These calculated values have been blurred a little, so none is exact

ordered Hf<sub>0.5</sub>Zr<sub>0.5</sub>O<sub>2</sub> (Pc, monoclinic), Al–Sc defect pair (Al<sub>Zr</sub>–Sc<sub>Hf</sub>), modeled as an ordered alloy by approximate DFT-HSE06 (remark: the host may rearrange around Al_Zr–Sc_Hf(0); Al_Zr–Sc_Hf can rearrange into a lower defect) -> association energy (neutral pair from neutral constituents, energy released on pairing) 0.7 eV